These calculated values have been blurred a little, so none is exact.

Modelling a solid solution of aluminum in nickel at a temperature of 650 K with approximate DFT-r2SCAN, one finds that the E_seg,min is about 0.02 eV.
Approximate DFT-HSE06 binding energy (neutral pair from neutral constituents, > 0 is attractive) for the S_Si-Ni_i associate in diamond cubic Si: 0.40 eV.
The approximate r2SCAN+rVV10 with HSE06 band edges data give the conduction band offset (TlCl relative to SrMg2As2) for a TlCl(110)/SrMg2As2(0001) junction as -1.37 eV.
Approximate DFT-r2SCAN metastable E(1+/0) - E_VBM for the Sc_Mg-H_i associate in rock salt MgO: about 2.3 eV.
The table lists the approximate DFT-HSE06 binding energy (neutral pair from neutral constituents, > 0 is attractive) for P on In's site next to Zn on In's site in zinc-blende InP (F-43m) as 1.4 eV.
At the approximate r2SCAN+rVV10 with HSE06 band edges level, the conduction band offset (AgAlTe2 relative to CdZnTe2) for an AgAlTe2(101)/CdZnTe2(100) [zincblende (110)] junction is about -0.2 eV.
The approximate DFT-HSE06 result for the binding energy (p-type limit, EF = Ev, > 0 is attractive) of the K_Sn-N_O associate in romarchite (SnO) is about -0.91 eV.
For the F_O-v_O associate in rutile GeO2 (P4_2/mnm), the approximate DFT-HSE06 metastable E(2+/1+) - E_VBM is about 1.8 eV.
The short answer is that the approximate DFT-r2SCAN ΔG_seg (bulk → GB) for Ga dissolved in Co (hcp) at 750 K is about -0.08 eV.
Result for In(101)/InTaO4(−111) (wolframite structure) (remark: this method failed a lab check: a work of adhesion's change between two substrates), approximate r2SCAN+rVV10 level, work of interfacial separation per unit area: 0.76 J m-2.
What does approximate HSE06 with spin–orbit coupling give for the valence band offset (Ge relative to Si0.5625Ge0.4375) of the Ge/SiGe (43.75% Ge) interface, (110) orientation, at the in-plane lattice constant of Ge? 0.32 eV.
In approximate PBE0, the E(1−/2−) - E_VBM associated with C on O's site next to Nb on Hf's site in monoclinic HfO2 (P21/c) is about 5.22 eV.
Question: For B in place of Al, Ga or In at the interface of In0.5Al0.5P on In0.5Ga0.5P(001) (1.55×10¹⁴ per cm²), what is the energy of segregation to the interface from within In0.5Al0.5P in approximate DFT-HSE06? Answer: -0.07 eV.
Our approximate DFT-HSE06 estimate of the binding energy (neutral pair from neutral constituents, > 0 is attractive) for the Al_Mg-Ga_Mg associate in MgO (Fm-3m) is 1.14 eV.
